Read every value below as a machine-learned estimate of what the stated method would give, not as a calculation or measurement. Some random noise has been added.

Q: What is the ML-r2SCAN+rVV10 relaxed separation work (lower of the values for leaving the impurity on the film or on the substrate) for Ni(111) on N-terminated Ta2N(-12-11) with Cl at an areal density of 12.7 nm^-2 trapped beneath the film (remark: this method has passed no lab check, and failed one on pairs that react)? A: 1.4 J m-2.
Q: What is the ML-r²SCAN relaxed work of separation (cost per unit area of detaching the film, with the impurity on the more favourable face) for the Sn(100)/PtSi(111) junction incorporating F at an areal density of 9.8 nm^-2 (remark: not checked against measurements)? A: 0.1 J m-2.
ML-r2SCAN+rVV10 work of separation (relaxed, with the impurity staying on whichever surface gives the lower energy) for Co(0001)/YOF(0001) with Cl at a coverage of 0.29 ML between film and substrate (remark: this method failed a lab check: a work of adhesion's change between two substrates): 0.5 J m-2.
The ML-r²SCAN impurity-modified work of separation for the Ta(110)-on-YAlO3(100) interface carrying 11.8 atoms of N per square nanometre (remark: not checked against measurements) is 1.46 J m-2.
If you need the interfacial work of separation for In(101) on V-terminated VB2(0001) with F at an areal density of 11.5 nm^-2 where the two meet (remark: not checked against measurements), ML-r²SCAN gives about 0.3 J m-2.
Applied to the V(110)/K-terminated KMgF3(001) stack with 8.5e14 Mn atoms per square centimetre between the layers (remark: this method failed a lab check: a work of adhesion's change between two substrates), ML-r2SCAN+rVV10 gives the relaxed separation work as about 0.4 J m-2.
We consider Co(0001) deposited over 8.3e14 atoms/cm² of C on Mo2C(101) (remark: not checked against measurements), for which the ML-r²SCAN interfacial work of separation is about 4.16 J m-2.
The ML-r2SCAN+rVV10 value of the relaxed work of adhesion for a film of Na(110) on Sc2O3(110) with B at a dose of 3.7e14 cm^-2 at the interface (remark: this method failed a lab check: a work of adhesion's change between two substrates) is 0.7 J m-2.
Based on ML-r2SCAN+rVV10, the work of separation for CuZn(110) bonded to Mo2C(111) with 5.4e14 H atoms per square centimetre in between (remark: this method has passed no lab check, and failed one on pairs that react) is estimated at 2.1 J m-2.
Density functional theory with ML-r²SCAN puts the relaxed film-substrate work of separation for Au(111) on TiO2-terminated SrTiO3(001) with Al at a dose of 6.6e14 cm^-2 trapped beneath the film (remark: not checked against measurements) at 1.5 J m-2.
